Ti4Ir3Mg [Fmmm, #69] by ML-DFT-r2SCAN → B0 178 GPa
SbSnAs [P4/nmm, #129] by ML-DFT-PBEsol → ΔEf 0.01 eV per atom
HfNbV6 [P-6m2, #187] by ML-DFT-r2SCAN → estimated VBM–CBM gap 0.00 eV
Ca2AgNi2V3O12 [I41/acd] by ML-DFT-HSE06 → optical permittivity ε_opt 4.21
Ta5Mo [C2/m, #12], (151) slab by ML-DFT-r2SCAN → WF 4.79 eV
amorphous silicon calcium aluminum oxynitride (Ca/(Si+Ca+Al) = 0.38, Al/(Si+Ca+Al) = 0.06, N/(N+O) = 0.31) by ML-r²SCAN with HSE06's shift (remark: a learned potential made the glass; this method failed a lab check) → estimated Eg (Tauc) 5.24 eV
Al (111) on top of Zr-terminated CaZrO3 (010) by ML-r²SCAN+rVV10 with HSE06 band edges → Schottky barrier height for electrons 1.52 eV
Mo3Ge on β-Ga2O3(-201) by ML-r²SCAN with HSE06 band edges (remark: this method failed a lab check) → Schottky barrier height for electrons 0.21 eV
SrHfO3/LaGa0.75Sc0.25O3 on SrTiO3(001) by an ML model of a dielectric-dependent hybrid with spin–orbit coupling (remark: this method failed a lab check) → valence band offset (SrHfO3 relative to LaGa0.75Sc0.25O3) -0.37 eV
AlIn/amorphous SiO2 gate stack by ML-DFT-r2SCAN (remark: a learned potential made the glass; this method failed a lab check) → effective work function (EWF) 3.98 eV
Al2SSe2 [I4_1md, #109], selenium vacancy (VSe) by ML-DD-RSH-CAM (remark: further charges may be stable) → (0/-) defect level above the top of the valence band 3.45 eV
ZnHfTeO6 [P-31c, #163], nitrogen at the tellurium position (NTe), in the growth that favours it most by ML-r²SCAN with HSE06 band edges (remark: further charges may be stable) → defect formation energy at mid-gap 6.18 eV
amorphous lanthanum lutetium oxynitride (Lu/(La+Lu) = 0.49, N/(N+O) = 0.5) by ML-r²SCAN with HSE06's shift (remark: a learned potential made the glass; this method failed a lab check) → estimated Eg (Tauc) 2.78 eV
Mn2TiAl [Fm-3m, #225] by ML-DFT-r2SCAN → plasma frequency 4.39 eV
amorphous Si60Y23Al17 oxynitride with 19% N by ML-r²SCAN+rVV10 (remark: a learned potential made the glass) → Young's modulus 111 GPa
K3Ti4NbTl2O13 [Pmn21], (210) surface by ML-r²SCAN+rVV10 → specific surface energy 0.91 J/m2
Ga2Sn2O7 [P21/c], (011) surface, from the bulk band edges by ML-DFT-HSE06 → valence band maximum below the vacuum level 8.74 eV
MnP4 [P-1], interstitial H by ML-r²SCAN with HSE06 band edges (remark: further charges may be stable) → (0/-) defect level above the top of the valence band 1.35 eV
amorphous Ni55Cu45 oxide by ML-r²SCAN+rVV10 (remark: a learned potential made the glass) → dens. 5.74 g/cc
Cu2WO4 [P-1, #2], bromine at the oxygen position (BrO) by ML-DFT-HSE06 (remark: further charges may be stable) → (0/-) defect level above the top of the valence band 1.90 eV
CaZrO3/Sr0.5Ca0.5Hf0.5Sn0.5O3, (001) orientation, at the in-plane lattice constant of Ba0.5Ca0.5TiO3 by an ML model of a dielectric-dependent hybrid with spin–orbit coupling (remark: this method failed a lab check) → conduction band offset (Sr0.5Ca0.5Hf0.5Sn0.5O3 relative to CaZrO3) 0.49 eV
Sr2TmAsO6 [P2_1/c, #14] by ML-DFT-r2SCAN → static k value 17.5
Ta8Al2ZnSi4 [Imma, #74], (105) slab by ML-DFT-PBEsol → WF 4.39 eV
Cu8Pt4Pb3O22 [P1] by ML-DFT-r2SCAN → ΔEf -0.75 eV per atom
Zn(PO3)2 [Pbca, #61], (011) slab by ML-r²SCAN+U+rVV10 → specific surface energy 0.83 J/m2
Np2CuAgC2O10 [Pmn2_1, #31], (010) slab, from the bulk band edges by ML-DFT-r2SCAN → valence band maximum below the vacuum level 5.58 eV
GaAl2Te3 [C2/m, #12], bromine at the tellurium position (BrTe) by ML-DFT-HSE06 (remark: further charges may be stable) → (+/0) defect level above the top of the valence band 1.32 eV
CaB2Pd8 [C2/c, #15] by ML-DFT-HSE06 → estimated VBM–CBM gap 0.00 eV
Cr–GaAs (110) interface by ML-DFT-r2SCAN → γ_int 1.69 J/m2
YMgAl4 [Immm, #71] by ML-DFT-r2SCAN → plasma frequency 4.83 eV
ZnSe/InGaP (In fraction 0.125), (001) orientation, at the in-plane lattice constant of GaAs by ML-HSE06 with spin–orbit coupling (remark: this method failed a lab check) → valence band offset (ZnSe relative to In0.125Ga0.875P) -0.53 eV
Ga2ZrO5 [P2/c, #13], gallium vacancy (VGa) by ML-r²SCAN with HSE06 band edges (remark: further charges may be stable) → (+/0) defect level above the top of the valence band 1.58 eV